Calculated results with some random noise added

## monoclinic HfO2 (P21/c), nearest-neighbor pair of Sc replacing a Hf atom and a La_Hf substitution
approximate HSE06 results
remark: the host may rearrange around La_Hf–Sc_Hf(+1); a lower state of La_Hf–Sc_Hf(+1) may be missing; the host may rearrange around La_Hf(+2); the host may rearrange around Sc_Hf(+1)
binding energy with the Fermi level at the host's own trapped hole's level: 0.89 eV

## θ-Al2O3 (C2/m), complex of magnesium replacing an aluminum atom and a vacancy on the aluminum site
approximate HSE06 results
remark: Mg_Al–v_Al can rearrange into a lower defect
E_B (neutral): 0.81 eV

## α-quartz SiO2, first-neighbour pair formed by a single O vacancy and a single Hf atom replacing Si
approximate HSE06 results
energy released by the reaction Hf_Si(0) + v_O(0) → Hf_Si–v_O(0): 0.11 eV

## A-type La2O3, nearest-neighbor pair of silicon at a lanthanum site and substitutional aluminum on the lanthanum sublattice
approximate HSE06 results
binding energy associated with Al_La(0) + Si_La(-1) → Al_La–Si_La(-1): 0.57 eV

## monoclinic ZrO2, first-neighbour pair formed by a single C atom replacing O and the O vacancy
approximate HSE06 results
binding energy (positive if they attract) (C_O(-2) + v_O(0) → C_O–v_O(-2)): 0.32 eV

## c-In2O3, 1NN complex of substitutional Si on the In site with the Mo-on-In substitution
approximate HSE06 results
stabilization energy of the pair in Mo_In(+3) + Si_In(+1) → Mo_In–Si_In(+4): -0.05 eV

## diamond (C), substitutional O on the C sublattice next to Sn at a C site
approximate HSE06 results
binding energy (positive if they attract) (O_C(+1) + Sn_C(0) → O_C–Sn_C(+1)): 3.15 eV

## wurtzite GaN, nearest-neighbour pair of the Cd-on-Ga substitution and C occupying one Ga site
approximate HSE06 results
Fermi-level-dependent binding energy at the conduction band's bottom: 1.06 eV

## silicon, Ga on the Si sublattice and the As_Si substitutional defect on neighbouring sites
approximate HSE06 results
binding energy (attraction positive) for As_Si(+1) + Ga_Si(-1) → As_Si–Ga_Si(0): 0.86 eV

## Hf0.5Zr0.5O2 in hafnia's polar orthorhombic form, with Hf and Zr in alternate (001) planes, nearest-neighbor pair of F on the O site and C replacing an O atom
approximate HSE06 results
complex binding energy, C_O(-2) + F_O(+1) → C_O–F_O(-1): 0.89 eV

## rutile GeO2 (P42/mnm), complex of substitutional As on the Ge sublattice and F substituting for O
approximate HSE06 results
binding energy with the Fermi level at mid-gap: -0.67 eV